These calculated values have been blurred a little, so none is exact.

Note on the Ge–Sr complex (Ge<sub>Zr</sub>–Sr<sub>Zr</sub>) in baddeleyite (zirconium dioxide) (remark: the host may rearrange around Ge_Zr–Sr_Zr(0); the host may rearrange around Sr_Zr(0)): pairing energy (Ge<sub>Zr</sub><sup>0</sup> + Sr<sub>Zr</sub><sup>0</sup> -> (Ge<sub>Zr</sub>-Sr<sub>Zr</sub>)<sup>0</sup>, energy released on pairing) with approximate r²SCAN is 1.27 eV.
If you need the formation energy of a vacancy for Nb migration by the vacancy mechanism in Al (Fm-3m, fcc, on Al's site, paired with a vacancy of Al), approximate r²SCAN gives about 1.05 eV.
The E(Si site, interior of Si) − E(main interface site) for tellurium occupying Ge or Si lattice sites at the interface of germanium on (111)-oriented silicon (sheet concentration of 1.95×10¹⁴ atoms/cm²), according to approximate r²SCAN, is about 0.1 eV.
Result for Zn substituting for Al, Ga or In at the In<sub>0.5</sub>Al<sub>0.5</sub>P/In<sub>0.5</sub>Ga<sub>0.5</sub>P(001) interface (sheet concentration of 1.55×10¹⁴ atoms/cm²), approximate HSE level, segregation energy from bulk In<sub>0.5</sub>Ga<sub>0.5</sub>P: 0.00 eV.
With the approximate r2SCAN+rVV10 functional, the work of separation for In(101) on ZnF2(110) (rutile structure) (remark: this method failed a lab check: a work of adhesion's change between two substrates) works out to about 0.55 J/m^2.
For the pairing energy (Li<sub>Mg</sub><sup>0</sup> + Sc<sub>Mg</sub><sup>+1</sup> -> (Li<sub>Mg</sub>-Sc<sub>Mg</sub>)<sup>+1</sup>, energy released on pairing) of the Li–Sc complex (Li<sub>Mg</sub>–Sc<sub>Mg</sub>) in magnesium oxide, approximate PBE0 yields 0.3 eV.
Note that the approximate r²SCAN activation barrier for 3D migration (upper bound) for diffusion of the F<sub>O</sub>-V<sub>O</sub> complex in tetragonal zirconium dioxide (triply positive) (remark: The guest and the vacancy have formal charges of one sign, so they may repel, and be kept together only by the definition) is 1.11 eV.
According to approximate r²SCAN, the impurity energy at the interface relative to the Si interior for Sn in place of Ge or Si at the interface of Ge on Si(001) (1.69×10¹⁴ per cm²) equals 0.0 eV.
The approximate r2SCAN+rVV10 with HSE06 band edges functional places the ΔE<sub>v</sub> (GaSe relative to HgI<sub>2</sub>) for HgI2 on GaSe (remark: this method failed a lab check: barrier for holes) at 0.19 eV.
What does approximate r2SCAN+rVV10 with HSE06 band edges give for the ΔE<sub>c</sub> (SiC relative to LaYO<sub>3</sub>) of SiC (110) [F-43m]/LaYO<sub>3</sub> (001) [Pnma]? about -2.02 eV.
Next is the vacancy–O complex (V<sub>Ge</sub>–O<sub>i</sub>) in germanium, where approximate r²SCAN puts the trap level E<sub>t</sub> − E<sub>v</sub> (0/-1) at 0.51 eV.
Turning to h-BN monolayer supported on IrO<sub>2</sub> (110), the approximate r2SCAN+rVV10 unrelaxed work of separation W<sub>sep</sub> amounts to about 2.04 J/m^2.
The approximate HSE functional places the migration barrier within the (0 0 1) plane for diffusion of the S<sub>O</sub>-V<sub>O</sub> complex in hexagonal lanthana (doubly positive) at about 1.36 eV.
Checked the approximate HSE pairing energy (neutral pair from neutral constituents, energy released on pairing) for the N–H complex (N<sub>P</sub>–H<sub>i</sub>) in indium phosphide and got 1.4 eV.
